A fitted model's guesses for possibly hypothetical materials.

When the point defect V<sub>La</sub><sup>0</sup> in cubic lanthanum monosulfide in #225 is calculated with ML-DFT-r2SCAN, the change in net magnetic moment per vacancy is 0.002 μ_B.
When Sr2TiO(PO4)2 in Cc is calculated with ML-DFT-r2SCAN, the minimum lattice thermal conductivity is 1.44 W/m-K.